Estimated by a model fitted to DFT

Pnnm Bi2O2S(110) on P4/nmm PrSF(001) was studied in ML-predicted r2SCAN+rVV10, where its separation work equals 0.5 J/m².
Within ML-predicted r2SCAN+rVV10, scheelite-structured PbWO4(101) with a Zr(0001) overlayer (remark: this method failed a lab check: a work of adhesion's change between two substrates) is found to have an ideal work of separation (W_sep) of 2 J/m².
Within ML-predicted r2SCAN+rVV10, hexagonal Ti3Al(0001) covered by tetragonal MoO2(101) is found to have a separation work of 4.4 J/m².
Within ML-predicted r2SCAN+rVV10, Pnma La2TiO5(100) on Fm-3m HgF2(110) is found to have a separation work of 2.2 J/m².
B-type pentoxide-structured Ta2O5(100) with a Pb(111) overlayer was studied in ML-predicted r2SCAN+rVV10 (remark: this method failed a lab check: a work of adhesion's change between two substrates), where its ideal work of separation (W_sep) equals 0.4 J/m².
Within ML-predicted r2SCAN+rVV10, cubic BaSnO3(100) covered by cubic Cu3Au(100) (remark: this method failed a lab check: work of separation) is found to have a separation work of 1.9 J/m².
Within ML-predicted r2SCAN+rVV10, rhombohedral RbTbSe2(10-14) covered by cubic SnF3(110) is found to have a separation work of 0.6 J/m².
Within ML-predicted r2SCAN+rVV10, In(101) on B-ended Ta2B(001) (CuAl2 structure) (remark: this method has passed no lab check, and failed one on pairs that react) is found to have an ideal work of separation (W_sep) of 2.1 J/m².
monoclinic NbTe2(10-1) covered by tetragonal Hf5Te4(110) was studied in ML-predicted r2SCAN+rVV10, where its separation work equals 0.8 J/m².
Within ML-predicted r2SCAN+rVV10, monoclinic AlNbO4(20-1) covered by cubic K(100) (remark: this method failed a lab check: work of separation) is found to have a separation work of 0.9 J/m².
TaN-ended ε-Fe2N-structured Ta2N(11−21) with a Cu3Au(111) overlayer was studied in ML-predicted r2SCAN+rVV10 (remark: this method has passed no lab check, and failed one on pairs that react), where its ideal work of separation (W_sep) equals 3.2 J/m².
Within ML-predicted r2SCAN+rVV10, tetragonal ScVO4(110) covered by tetragonal MoB(001) (remark: this method failed a lab check: work of separation) is found to have a separation work of 1.3 J/m².
cubic Mo3Si(100) covered by tetragonal Ta4N5(001) was studied in ML-predicted r2SCAN+rVV10, where its separation work equals 3.5 J/m².
Within ML-predicted r2SCAN+rVV10, Fm-3m Rh(100) on Pnma SrNbO3(010) is found to have a separation work of 3.1 J/m².
Within ML-predicted r2SCAN+rVV10, Fm-3m LiF(100) on Fd-3m ZnAl2O4(100) is found to have a separation work of 0.8 J/m².
rock salt-structured CaO(110) with a Ce(111) overlayer was studied in ML-predicted r2SCAN+rVV10 (remark: this method failed a lab check: a work of adhesion's change between two substrates), where its ideal work of separation (W_sep) equals 1.8 J/m².